# Output of a DFT surrogate for real and hypothetical materials

formula & symmetry & functional & remark & result \\
\hline
VFeSi2 & P2_1, #4 & ML-r²SCAN, quasi-harmonic to first order & - & average linear CTE at 300 K (r2SCAN) 9 10⁻⁶/K \\
Ba5Sn6Mo3O20 & C2/m, #12 & ML-r²SCAN+U & - & bulk modulus 62 GPa \\
Ca2TaVO6 & P-1, #2 & ML-r²SCAN+U+rVV10 & - & ΔE_f -3.3 eV atom⁻¹ \\
RhSi(110)/YH2(110) junction & - & ML-r²SCAN+rVV10 & this method failed a lab check & work of separation (WoS) 2.2 J/m2 \\
Cu2MnAlSe4 & I-4, #82 & ML-DFT-r2SCAN & without LO-TO splitting & maximum zone-center phonon frequency (no LO-TO splitting) 333 cm⁻¹ \\
Dy3Si2O6Br5 & Fdd2, #43 & ML-DFT-HSE06 & 4f levels left out & predicted VBM–CBM gap 5.5 eV \\
Ca2RuGaN & P2_1/m, #11 & ML-DFT-r2SCAN & - & ΔE_f -0.6 eV atom⁻¹ \\
Mg6SiO8 & Fm-3m, #225 & ML-DFT-r2SCAN & - & shear modulus of elasticity 122 GPa \\